Estimates, from a fitted model

Columns: ML-estimated refractive index; ML-estimated thermal conductivity k [W/(m K)]; ML-estimated volume per atom [Å³/atom]; ML-estimated energy gap [eV]
Dy2Bi3Cl3O6: 2.17 1.29 17.5 2.9
Te0.7Pt0.3Cl4: 2.08 0.78 28 2.1
CsPdBr3: 2.07 0.70 33 1.9
TcH8N2F6: 1.52 1.65 8.8 3.4
Pr(BS2)3: 2.50 1.84 18.4 2.7
Sr2Ru2WO8: 2.48 2.11 12.7 0.58
Sr2ZrGe2O8: 1.78 1.94 14.7 5.0
caesium tetrafluoroberyllate: 1.43 1.01 19.8 9.6
PIOF8: 1.46 0.78 14.8 5.3
cesium tetraiodogallate: 1.94 0.454 46 3.0
Tl2CoMo2O14H12: 1.82 1.04 11.5 2.7
Rb2TeBr4.36Cl1.64: 2.10 0.434 34 2.1
cubic Rb2Co2Mo3O12 (#198): 1.83 1.88 17.0 2.4
TeMo3S7I6: 2.95 1.02 31 1.3
monoclinic K2MnH12S2O14 (#14): 1.48 1.21 10.7 5.0
Rb2ScGe4O10F: 1.68 1.60 15.1 5.1
K3Mg2Tl3Te2S3: 2.48 0.60 30 2.1
FeAu2O4: 2.98 5.9 12.4 1.2
CuCr0.99Mg0.01O2: 2.48 5.1 10.9 3.1
Ca2HfAl3Tl3S10: 2.37 0.62 25 2.7
Rb3Ag2Ge5F19: 1.48 0.82 16.0 4.7
Al2Cu2Ge4O13: 1.77 4.82 11.9 3.7
YZrF7: 1.45 3.08 15.0 8.5
trichlorine nitride: 1.83 1.58 25 3.7
K1.2Rb2.8SnO4: 1.66 1.02 22 3.5
MgSnP2: 2.92 7.8 25 1.9
K2.8Rb0.2TbBr6: 1.66 0.67 36 4.9
F2: 1.41 2.33 15.2 6.1
Mg0.95Sr0.05O: 1.75 13.5 9.8 7.4
K6Se3O10: 1.56 1.28 18.1 5.1
CsHgH4Cl3O2 (Pnma): 1.64 0.52 18.5 4.1
ordered In0.875Ga0.125P: 3.13 14.8 25 1.5